Estimates, from a fitted model

For each compound: ML-estimated band gap [eV]; ML-estimated Knoop hardness [HV]; ML-estimated volume per atom [Å³]; ML-estimated total thermal conductivity [W m⁻¹ K⁻¹]; ML-estimated bulk modulus [GPa]
TaCu2.5Ag0.5Se4 | 2.29 240 23.0 2.30 36.0
Sr4SnSb4 | 0.56 230 34.4 0.98 37.2
LaTeI | 2.26 140 37.4 0.97 31.5
AgIn3As2Se2 | 0.50 220 27.4 1.85 51
Cu2.03Zn1.04Ge0.66Si0.31Se2Te2 | 1.15 300 23.9 1.78 62
KNa0.1Li0.9MoO4 | 4.36 230 16.36 1.79 28.7
P63/mmc Sr3PN | 1.34 400 25.3 2.01 54
Ge0.95Si0.05O2 | 4.98 1000 12.64 12.2 67
P63mc HgSe0.28S0.72 | 0.74 55 25.9 0.80 58
KHgSbSe3 | 1.70 76 29.6 0.460 20.3
KTe6Sb | 0.75 79 35.2 0.72 18.2
ZnTe0.75Se0.25 | 2.16 130 26.5 5.8 55
ordered Cd1.4Hg0.6O3 | 2.07 350 13.78 2.25 105
Ta2InBH5Se9N | 1.76 220 21.2 1.12 19.3
I-42m Mg2LiAl0.9Ga0.1Se4 | 3.83 210 24.4 3.07 47.5
EuFe0.99Ga0.01O3 | 2.02 1000 11.55 4.96 172
CsPb0.87Pd0.13I3 | 1.49 49 45.4 0.261 12.0
Fd-3m Mg(YS2)2 | 3.31 330 24.2 3.52 70
Rb2SnSb2 | 0.89 130 41.9 0.95 15.4
Li2CoSn3Se8 | 1.03 190 24.5 0.90 33.9
InSb0.17As0.83 | 0.23 340 29.0 7.7 57
Sb2PSe5 | 1.49 90 26.8 0.88 25.5
Se5O | 1.97 110 25.7 1.10 13.6
Si0.026Ge0.966Sn0.0077Al0.0003 | 0.70 651 22.8 11.8 72
Cmcm NbAgTe2O7 | 3.08 420 14.35 1.25 52
CuBiS0.08Se0.92O | 0.82 160 17.36 0.85 83
Ca1.92Eu0.08ScSbO6 | 3.70 900 12.23 4.16 164
Cu0.5Ge0.9Si0.1Pb1.75S4 | 1.60 180 23.5 0.57 39.3
CdNBrO2 | 3.80 80 17.79 1.09 29.0
Al0.53Ga1.47O3 | 5.41 1500 10.04 9.9 190
As0.04Sb1.96Te3 | 0.28 70 31.8 1.18 35.6
PbSe0.7S0.3 | 0.25 58 27.9 1.40 52